| Crystal | Symmetry | Theory | Hole mass [m_e] |
|---|---|---|---|
| orthorhombic cesium sodium indium antimonide Cs2NaInSb2 | Ibam | ML-r²SCAN+rVV10 | 0.98 |